orthorhombic aluminum oxide bromide (No. 59) was studied in ML-r2SCAN+rVV10 and r2SCAN, where its valence-band Fröhlich constant equals 2.8.
Within ML-r2SCAN+rVV10 and r2SCAN, monoclinic Sr₂SO₄ (No. 13) is found to have a valence-band Fröhlich constant of 8.
Within ML-r²SCAN, monoclinic Ag₃RbTe₂ (No. 12) is found to have a valence-band Fröhlich constant of 1.6.
Within ML-r2SCAN+rVV10 and r2SCAN, orthorhombic ScMnKS₃ (No. 63) is found to have a valence-band Fröhlich constant of 4.
Within ML-r²SCAN, hexagonal AcCsO₂ (No. 194) is found to have a valence-band Fröhlich constant of 5.
stannite SnCdAg₂S₄ was studied in ML-r²SCAN, where its valence-band Fröhlich constant equals 0.7.
Within ML-r²SCAN, SbAsS3 (Pna21) is found to have a valence-band Fröhlich constant of 1.6.
triclinic In₃ZnAsSe₄ (No. 1) was studied in ML-r2SCAN+rVV10 and r2SCAN, where its valence-band Fröhlich constant equals 0.7.